Compound & Functional & Remark & Predicted Tauc gap [eV] \\
\hline
a-Hf$_{0.46}$Ti$_{0.37}$La$_{0.12}$Si$_{0.05}$O$_{x}$ & ML-r²SCAN with HSE06's shift & a learned potential made the glass; this method failed a lab check & 4.36 \\